Ba3Au on top of a-ZrO2, with 4.5 O/nm² at the interface / ML-r²SCAN (remark: a learned potential made the glass) / unrelaxed work of separation: 2.98 J/m²
Mo3Ta on top of a-ZrO2 / ML-r²SCAN (remark: a learned potential made the glass) / unrelaxed work of separation: 3.10 J/m²
Pt3Ru on top of a-SiO2 / ML-r²SCAN (remark: a learned potential made the glass) / unrelaxed work of separation: 0.48 J/m²
crystalline Ta3PbN4 on top of a-SiO2 / ML-r²SCAN (remark: a learned potential made the glass) / unrelaxed work of separation: 0.37 J/m²